{"formula": "SrGeN2 (110)", "sg": "No. 14", "xc": "ML-r2SCAN meta-GGA", "surface energy per unit area [J m-2]": 0.99}
{"formula": "BiGa3La4O12", "sg": "No. 5", "xc": "ML-r2SCAN meta-GGA", "average electron effective mass [m0]": 1.11}
{"formula": "InTe (indium monotelluride)", "sg": "No. 194", "case": "N replacing Te", "xc": "ML-HSE06 hybrid DFT", "remark": "further charges may be stable", "acceptor ionization energy (0/-1) [eV]": 0.06}
{"formula": "VZn3", "sg": "P4/nmm", "xc": "ML-r2SCAN meta-GGA", "predicted E_g [eV]": 0.00}
{"formula": "FeSn2(100) on top of CsGeI3(11-20)", "xc": "ML-r²SCAN+rVV10 with HSE06 band edges", "remark": "this method failed a lab check", "n-type Schottky barrier [eV]": 0.50}
{"formula": "BCoPt6", "sg": "No. 12", "xc": "ML-r2SCAN meta-GGA", "B_0 [GPa]": 239}
{"formula": "SrRhGe3", "sg": "I4mm", "xc": "ML-r2SCAN meta-GGA", "predicted E_g [eV]": 0.00}
{"formula": "P4/mbm Mo3B2(110) on C2/c LuNbO4(110)", "xc": "ML-r²SCAN+rVV10", "remark": "this method failed a lab check", "W_sep [J m-2]": 1.72}